Machine-learning estimates, not calculations

Calculations on the 1NN complex of the As_Hf substitutional defect with a single Hf vacancy in monoclinic HfO2 in P21/c with ML-estimated HSE06 yield a binding energy of the complex formed via As_Hf(-1) + v_Hf(-4) → As_Hf–v_Hf(-5) of -0.1 eV.